# Learned estimates of DFT results for known or invented materials (not simulated directly)

BaAgF4 (C2/m, No. 12) was studied in ML-r²SCAN, where its hole density of states mass equals 12 m_e.
Ag3CuO2 (I41/amd, No. 141) was studied in ML-r²SCAN, where its hole density of states mass equals 2.7 m_e.
Within ML-r²SCAN, SiB2CS2 (P3m1, No. 156) is found to have a hole density of states mass of 1.0 m_e.
Within ML-r²SCAN, Ba2Bi2O5 (P21/c, No. 14) is found to have a hole density of states mass of 2.5 m_e.
Na2RhNp3O12 (P-1, No. 2) was studied in ML-r²SCAN, where its hole density of states mass equals 7 m_e.
C10H16Br2O8Pd (P1, No. 1) was studied in ML-r2SCAN+rVV10, where its hole density of states mass equals 10 m_e.
Within ML-r2SCAN+U, CuInTaO6 (P42nm, No. 102) is found to have a hole density of states mass of 2.9 m_e.
NaH3S2O6 (P21/c, No. 14) was studied in ML-r²SCAN, where its hole density of states mass equals 12 m_e.
Within ML-r²SCAN, Cs2BaTiGe4P2O17 (C2/c, No. 15) is found to have a hole density of states mass of 11 m_e.
Within ML-r2SCAN+rVV10, KNaSc2Cl8 (P2/m) is found to have a hole density of states mass of 7 m_e.
Within ML-r2SCAN+rVV10, C9H3FMn2O6 (C2/c, No. 15) is found to have a hole density of states mass of 15 m_e.
K2LiAuCl4 (Fddd, No. 70) was studied in ML-r2SCAN+rVV10, where its hole density of states mass equals 5 m_e.
Within ML-r²SCAN, Ca4SnAs4 (P21, No. 4) is found to have a hole density of states mass of 0.8 m_e.
Rb3KCd2Pb2 (Pm) was studied in ML-r²SCAN, where its hole density of states mass equals 1.5 m_e.
Within ML-r²SCAN, CaAsO2Br (P21/m) is found to have a hole density of states mass of 2.7 m_e.
Ca3Mg5Mn2Bi5I5 (P-1) was studied in ML-r2SCAN+rVV10, where its hole density of states mass equals 2.5 m_e.